Surrogate-model predictions

{"formula": "tetragonal SrTiO3", "case": "B on Ti's site next to interstitial H", "xc": "estimated HSE06", "remark": "shallow levels aren't counted", "CBM-referenced depth of ε(+1/0) [eV]": 2.85}
{"formula": "wurtzite GaN", "case": "Mo on Ga's site next to interstitial Co", "xc": "ML-predicted HSE06", "remark": "shallow levels aren't counted", "distance of the +2/+1 level below the conduction band [eV]": 1.41}
{"formula": "rhombohedral LaAlO3", "sg": "R-3c", "case": "substitutional Sc on the Al site and an interstitial H atom on neighbouring sites", "xc": "ML-HSE06", "remark": "shallow levels aren't counted", "transition level below conduction band (+2/+1) [eV]": 5.24}
{"formula": "Hf0.5Zr0.5O2 in hafnia's polar orthorhombic form, with Hf and Zr in alternate (001) planes", "case": "empty Zr lattice site as a nearest neighbour of a single Y atom replacing Zr", "xc": "surrogate HSE06", "remark": "shallow levels aren't counted", "0/-1 thermodynamic level below the CBM [eV]": 4.51}
{"formula": "alpha-Al2O3", "sg": "R-3c, rhombohedral", "case": "pair made of an interstitial vanadium atom and substitutional hafnium on the aluminum site", "xc": "ML-estimated DFT-HSE06", "remark": "shallow levels aren't counted", "transition level below conduction band (+2/+1) [eV]": 2.84}
{"formula": "beta-Si3N4", "case": "extra Li atom between lattice sites with Al occupying one Si site as its nearest neighbour", "xc": "ML-HSE06", "remark": "shallow levels aren't counted", "0/-2 level below the conduction band minimum [eV]": 0.53}
{"formula": "α-quartz SiO2", "case": "Sc occupying one Si site in the first coordination shell of substitutional Y on the Si site", "xc": "ML-HSE06", "remark": "shallow levels aren't counted", "0/-1 transition level relative to the CBM (downward) [eV]": 5.76}
{"formula": "rutile TiO2", "case": "one Y atom in place of a host Ti atom adjacent to Fe at a site normally held by Ti", "xc": "ML-predicted HSE06", "remark": "shallow levels aren't counted", "transition level below conduction band (+1/0) [eV]": 2.86}
{"formula": "2H-WS2", "sg": "P63/mmc", "case": "Re in place of one W atom beside substitutional Be on the W sublattice", "xc": "ML-estimated HSE06", "remark": "shallow levels aren't counted", "-1/-2 level below the conduction band minimum [eV]": 0.56}
{"formula": "wurtzite AlN", "case": "substitutional Ti on the Al sublattice beside substitutional As on the N sublattice", "xc": "ML-predicted HSE06", "remark": "shallow levels aren't counted", "energy of the +2/+1 transition below the conduction band bottom [eV]": 5.06}
{"formula": "InGaZnO4", "sg": "P2/m", "case": "B substituting for Zn and the O interstitial on neighbouring sites, an ordered alloy", "xc": "ML-estimated HSE06", "remark": "shallow levels aren't counted", "E_C − ε(+1/-1) [eV]": 0.82}
{"formula": "baddeleyite (ZrO2)", "case": "Ga_O-Mg_Zr pair", "xc": "estimated HSE06", "remark": "shallow levels aren't counted", "+5/+3 thermodynamic level below the CBM [eV]": 4.55}
{"formula": "zinc-blende GaP", "sg": "F-43m", "case": "N interstitial directly beside Na substituting for Ga", "xc": "estimated HSE06", "remark": "shallow levels aren't counted", "transition level below conduction band (-1/-2) [eV]": 0.87}
{"formula": "hafnon, HfSiO4", "case": "B on Si's site next to P on Hf's site", "xc": "ML-predicted HSE06", "remark": "shallow levels aren't counted", "CBM-referenced depth of ε(0/-2) [eV]": 2.33}
{"formula": "HfO2", "sg": "Pca21", "case": "interstitial Li beside F substituting for O", "xc": "ML-estimated HSE06", "remark": "shallow levels aren't counted", "transition level below conduction band (-3/-4) [eV]": 0.09}
{"formula": "zinc-blende ZnSe", "sg": "F-43m", "case": "single F atom replacing Se and a single Ga atom replacing Zn on neighbouring sites", "xc": "estimated HSE06", "remark": "shallow levels aren't counted", "transition level below conduction band (+2/0) [eV]": 0.81}
{"formula": "Si-I", "case": "Si vacancy paired with a Ni atom at an interstitial site", "xc": "estimated HSE06", "remark": "shallow levels aren't counted", "energy of the -1/-2 transition below the conduction band bottom [eV]": 0.17}
{"formula": "rock-salt MgO", "case": "O occupying one Mg site immediately neighbouring the S-on-O substitution", "xc": "ML-estimated HSE06", "remark": "shallow levels aren't counted", "transition level below conduction band (-3/-4) [eV]": 0.06}
{"formula": "wurtzite BeO", "case": "single Y atom replacing Be in the first coordination shell of the Y-on-Be substitution", "xc": "ML-predicted HSE06", "remark": "shallow levels aren't counted", "ε(+2/0) measured down from the conduction band edge [eV]": 2.51}
{"formula": "hexagonal La2O3", "case": "Hf on La's site next to In on La's site", "xc": "ML-HSE06", "remark": "shallow levels aren't counted", "CBM-referenced depth of ε(+1/-1) [eV]": 0.75}